Estimated by a model fitted to DFT

Crystal; Symmetry; Case; Method; Remark; Result
ZrO2; P42/nmc; Ar migration by the interstitial mechanism, tetragonal, charge 0; estimated HSE; -; migration barrier 1.35 eV
GeO2; P3121; I migration by the vacancy mechanism, α-quartz, on O's site, paired with a vacancy of O, charge -1; surrogate r²SCAN; -; migration barrier 3.82 eV
2H-AlN; -; nitrogen–carbon complex (N_i–C_i); surrogate HSE; shallow levels aren't counted; transition level below conduction band (+3/+1) 4.5 eV
sinoite (Si2N2O); -; vacancy–hafnium complex (V_N–Hf_Si); ML-predicted HSE; shallow levels aren't counted; transition level above valence band (+1/0) 2.93 eV
α-SnO; P4/nmm; As on O's site next to B on Sn's site; ML-estimated HSE; shallow levels aren't counted; transition level above valence band (+1/0) 0.08 eV
β-Si3N4; -; cadmium interstitial migration, doubly positive; ML-estimated r²SCAN; -; migration barrier 0.05 eV
zircon-type HfSiO4; -; vacancy-mediated phosphorus diffusion on the oxygen sublattice, singly positive; surrogate r²SCAN; -; migration barrier 2.53 eV
zinc-blende InP; F-43m; zirconium–germanium complex (Zr_In–Ge_In); ML-HSE; -; binding energy (positive if they attract) (Ge_In(+1) + Zr_In(+1) → Ge_In–Zr_In(+2)) -0.29 eV
cubic diamond (C); -; nickel–arsenic complex (Ni_i–As_C); ML-predicted HSE; shallow levels aren't counted; transition level above valence band (+2/+1) 0.82 eV
cubic BAs; -; fluorine–arsenic complex (F_i–As_B); ML-estimated HSE; -; binding energy (positive if they attract) (As_B(+1) + F_i(-1) → As_B–F_i(0)) 0.81 eV
wurtzite BeO; -; hafnium interstitial migration, net charge +4; surrogate r²SCAN; -; migration barrier 2.6 eV
diamond cubic Si; -; sodium–lithium complex (Na_i–Li_i); estimated HSE; shallow levels aren't counted; transition level above valence band (+2/0) 0.98 eV
periclase (MgO); -; sulfur–aluminum complex (S_O–Al_Mg); ML-estimated HSE; shallow levels aren't counted; transition level above valence band (+3/+1) 0.15 eV
4H-SiC; -; tin–magnesium complex (Sn_C–Mg_C); surrogate HSE; shallow levels aren't counted; transition level above valence band (+3/+2) 0.06 eV
monoclinic ZnGaInO4; P2/m; zirconium–manganese complex (Zr_In–Mn_Ga), long-range-ordered alloy; ML-estimated HSE; shallow levels aren't counted; transition level above valence band (+3/+2) 0.13 eV
bulk 2H-WS2; -; lithium interstitial migration, singly positive; surrogate HSE; -; migration barrier 0.45 eV
zinc-blende GaP; F-43m; selenium–nitrogen complex (Se_P–N_P); surrogate HSE; -; binding energy (positive if they attract) (Fermi level at the valence band's top) 0.04 eV
rutile TiO2; P4_2/mnm; hydrogen–beryllium complex (H_i–Be_Ti); ML-predicted HSE; shallow levels aren't counted; transition level above valence band (-1/-2) 3.31 eV
zinc-blende ZnS; F-43m; Ca on Zn's site next to S on Zn's site; estimated HSE; -; binding energy (positive if they attract) (Ca_Zn(0) + S_Zn(+2) → Ca_Zn–S_Zn(+2)) 0.37 eV
garnet Al5Y3O12; -; tin interstitial migration, doubly positive; ML-estimated HSE; -; migration barrier 1.15 eV
α-quartz SiO2; -; copper–vacancy complex (Cu_i–V_Si); surrogate HSE; -; binding energy (positive if they attract) (v_Si(-1) + Cu_i(+1) → v_Si–Cu_i(0)) 4.48 eV
monoclinic ordered Hf0.5Zr0.5O2; Pc; vacancy–silver complex (V_O–Ag_Hf), long-range-ordered alloy; ML-estimated HSE; shallow levels aren't counted; transition level below conduction band (+1/0) 4.34 eV
monoclinic HfO2; P2_1/c; tungsten–phosphorus complex (W_Hf–P_O); ML-HSE; shallow levels aren't counted; transition level above valence band (+1/0) 3.37 eV
θ-Al2O3; -; lithium–barium complex (Li_i–Ba_Al); surrogate HSE; shallow levels aren't counted; transition level below conduction band (+2/+1) 5.89 eV